ML estimates (not calculations).

crystal & symmetry & method & remark & predicted band gap [eV] \\
\hline
ZnBeO$_{2}$ & P4$_{1}$2$_{1}$2 & ML-G0W0 with spin-orbit coupling & - & 5.50 \\
LiSbN$_{2}$ & Pnma & ML-HSE06 & - & 2.55 \\
Na₂HTaNb₂O₆ & #63 & ML-HSE06 & - & 2.24 \\
LaAgSeS & R-3m & ML-HSE06 & - & 2.60 \\
EuY$_{3}$(TaO$_{4}$)$_{4}$ & Cm & ML-HSE06 & - & 3.60 \\
NaMgSb & P-1 & ML-HSE06 & - & 1.58 \\
Ba$_{5}$Y$_{4}$Mg$_{3}$Si$_{6}$F$_{52}$ & P2$_{1}$ & ML-HSE06 & - & 9.45 \\
Si$_{16}$Cu$_{8}$O$_{23}$ & P-1 & ML-HSE06 & - & 1.62 \\
Mg$_{4}$Cd$_{4}$Se$_{3}$S$_{5}$ & P-4m2 & ML-HSE06 & - & 2.60 \\
ZnCoFe$_{2}$V$_{2}$O$_{10}$ & P-1 & ML-GW (G0W0 from r²SCAN) & - & 2.17 \\
Sc$_{3}$RuC$_{3}$ & Cmcm & ML-HSE06 & - & 0.00 \\
K2SrZrO4 & P2/c & ML-HSE06 & - & 5.37 \\
Ba3TiMoO8 & Fm-3m & ML-HSE06 & - & 3.22 \\
Sm$_{6}$In$_{7}$Te$_{5}$Se$_{4}$ & Cmcm & ML-HSE06 & 4f levels left out & 0.00 \\
HgBe$_{3}$Se$_{4}$ & R3m & ML-HSE06 & - & 1.91 \\
HfSnRhIn & F-43m & ML-HSE06 & - & 0.00 \\